Cu5O10Ta2(111) (P-1)
functional: ML-r2SCAN meta-GGA
E − E_VBM of occupied surface states: 0.16 eV

In4Al3Be6C9N15(010) (P-1)
functional: ML-r2SCAN meta-GGA
E − E_VBM of occupied surface states: 0.24 eV

germanium oxide(11-20) (P6222)
functional: ML-r2SCAN meta-GGA
E − E_VBM of occupied surface states: 1.1 eV

calcium thiosilicate(111) (Fddd)
functional: ML-r2SCAN meta-GGA
E − E_VBM of occupied surface states: 0.43 eV